Estimates for ideal, clean interfaces

MAX-phase Zr$_2$InN(0001)/H-phase Ti$_2$AlN(0001)
functional: ML-estimated r2SCAN+rVV10
work of separation W$_{sep}$: 4.21 J/m2

hexagonal zinc(0001)/orthorhombic scandium monosilicide (010)
functional: ML-estimated r2SCAN+rVV10
work of separation W$_{sep}$: 1.8 J/m2

aluminum(111) deposited on α-MoB-structured molybdenum monoboride (110)
functional: ML-estimated r2SCAN+rVV10
remark: this method has passed no lab check, and failed one on pairs that react
work of separation W$_{sep}$: 2.97 J/m2

P6422 TaSi2(10-11) on Fm-3m Ac(111)
functional: ML-estimated r2SCAN+rVV10
work of separation W$_{sep}$: 2.65 J/m2

orthorhombic ZrPtGe(001)/C11b TaNi$_2$(110)
functional: ML-estimated r2SCAN+rVV10
work of separation W$_{sep}$: 4.05 J/m2

tetragonal yttrium disilicide (001)/hexagonal dihafnium sulfide (0001)
functional: ML-estimated r2SCAN+rVV10
work of separation W$_{sep}$: 3.84 J/m2

orthorhombic molybdenum diphosphide (010)/triclinic HZO(001) [baddeleyite (001)]
functional: ML-estimated r2SCAN+rVV10
remark: this method failed a lab check: work of separation
work of separation W$_{sep}$: 0.9 J/m2

I4/mmm La2O2Te(103) on Fm-3m Mg2Si(110)
functional: ML-estimated r2SCAN+rVV10
work of separation W$_{sep}$: 1.12 J/m2

hexagonal tantalum diboride (0001)/rhombohedral iron borate (0001)
functional: ML-estimated r2SCAN+rVV10
remark: this method failed a lab check: work of separation
work of separation W$_{sep}$: 2.65 J/m2

face-centered cubic aluminum(100)/tetragonal thallium indium ditelluride (100)
functional: ML-estimated r2SCAN+rVV10
remark: this method failed a lab check: work of separation
work of separation W$_{sep}$: 0.43 J/m2

Fe2P-type palladium silicide (11$\bar{2}$1)/MgCu2-type HfMo$_2$(111)
functional: ML-estimated r2SCAN+rVV10
work of separation W$_{sep}$: 4.56 J/m2

wurtzite-stannite Cu$_2$HgSiSe$_4$(010)/tetragonal thallium indium diselenide (100)
functional: ML-estimated r2SCAN+rVV10
work of separation W$_{sep}$: 0.3 J/m2

cubic hafnium carbide (100)/scheelite-type SrZnF$_4$(001)
functional: ML-estimated r2SCAN+rVV10
remark: this method failed a lab check: work of separation
work of separation W$_{sep}$: 1.45 J/m2

Pm-3m SrMg(111) on Fddd TiGe2(010)
functional: ML-estimated r2SCAN+rVV10
work of separation W$_{sep}$: 1.72 J/m2

orthorhombic strontium hafnate (010)/matlockite-type lead fluorobromide (001)
functional: ML-estimated r2SCAN+rVV10
work of separation W$_{sep}$: 0.54 J/m2

tetragonal Zr$_3$GeO$_8$(001)/tetragonal NiSi$_3$P$_4$(100)
functional: ML-estimated r2SCAN+rVV10
work of separation W$_{sep}$: 1.4 J/m2